ML-r2SCAN meta-GGA gives Sc3O2Fe7 [Pm-3m, No. 221] a P-wave velocity VP of 6.00 km s⁻¹.
ML-r2SCAN meta-GGA predicts that BaAlInSiAg [P4/mmm, No. 123] has an electronic density of states N(EF) with SO coupling of 0.262 per eV per atom.
ML-r2SCAN meta-GGA gives Sc2RuZn3 [R-3m, No. 166] a universal anisotropy index (5G_V/GR + KV/KR − 6) of 0.34.
ML-r2SCAN + spin-orbit coupling gives Ba7Hf(BO3)6 [R-3, No. 148] a k-linear spin-splitting coefficient of the valence band of 0.0000 eV Å.